Throughout this document, values are a machine-learned model's estimates of what the named functional would produce, not calculations or measurements. Some random noise has been added.

According to ML-predicted r2SCAN+rVV10, the work of separation after relaxation for Cr(110) on LiTaO3(10-10) (lithium niobate structure) with 9.2e14 S atoms per square centimetre trapped beneath the film (remark: this method failed a lab check: a work of adhesion's change between two substrates) equals 0.5 J/m².
Checked the ML-predicted r2SCAN segregation energy (final minus initial energy as the dopant leaves the semiconductor interior for the best interface site) for substitutional Sb on the Si site at the junction of Ni2Ge (Co2Si type) and Si(110) (remark: an idealized interface) and got -1.0 eV.
Property: segregation energy (dopant energy at the best interface site minus that inside the semiconductor); system: a substitutional Al atom at the interface of Ge(001) with an overlayer of Pb (remark: an idealized interface); ML-predicted r2SCAN value: about -0.46 eV.
ML-predicted r2SCAN puts the relaxed work of separation (cost per unit area of detaching the film, with the impurity on the more favourable face) for Mo(110) deposited over 4.9 atoms/nm² of N on TaN-ended ε-Fe2N-type Ta2N(10-11) (remark: not checked against measurements) at 2.91 J/m2.
With exchange and correlation described by ML-predicted r2SCAN, the dopant segregation energy (positive if the dopant prefers the semiconductor interior to every interface site) for the amorphous Hf0.5Zr0.5O1.45N0.36/Si(001) interface with an interstitial Au atom (remark: an idealized interface; a learned potential made the glass) is -1.0 eV.
For the nearest-neighbour pair of Bi substituting for O and one S atom in place of a host O atom in hafnon, HfSiO4, ML-predicted HSE06 gives the pairing energy (isolated neutral defects minus neutral pair, positive if bound) as -0.1 eV.
Note that the ML-predicted HSE06 pair binding energy (energy of the isolated neutral defects minus that of the neutral pair) for C on the Ge sublattice immediately neighbouring the W_i defect in Ge (Fd-3m) is about 1.83 eV.
With the ML-predicted r2SCAN functional, the relaxed work of adhesion for Al(111) on CrB-type TaB(101) with 9.3e14 H atoms per square centimetre trapped beneath the film (remark: not checked against measurements) works out to 1.3 J/m².
ML-predicted HSE06 | the Pd interstitial and the Ru_Ge substitutional defect in adjacent positions in the rutile GeO2 lattice | binding energy (drop in energy from two distant neutral defects to one neutral pair) | 3.3 eV
The ML-predicted r2SCAN+rVV10 number for the interfacial work of separation of MnP-type NiSi(111) coated with NiAl(110), with F impurities at 7.0e14 cm⁻² at the boundary (remark: this method has passed no lab check, and failed one on pairs that react) is 1.2 J/m2.
If you need the binding energy for one N atom in place of a host Si atom adjacent to In occupying one Ge site in SiGe (remark: all defects neutral), ML-predicted HSE06 gives about 1.50 eV.
The ML-predicted HSE06 functional places the binding energy for a pair of adjacent defects in monolayer WSe2 comprising an extra Zn atom on the monolayer and the Zn adatom (remark: all defects neutral) at about 1.6 eV.
When a single Se atom replacing C and Pt at an interstitial site in adjacent positions in the SiC (F-43m) lattice is treated with ML-predicted HSE06, the pair dissociation energy (energy needed to split the neutral pair into isolated neutral defects) is 1.10 eV.
The defect-defect binding energy obtained with ML-predicted HSE06 for La occupying one Ge site paired with an extra Mn atom between lattice sites at nearest-neighbour distance in SiGe, ordered as zinc blende (the real alloy is random) (remark: all defects neutral) is about 1.8 eV.
Within ML-predicted r2SCAN, the best-site segregation energy for C at an interstitial site where Y meets Ge(001) (remark: an idealized interface) comes to -3.1 eV.
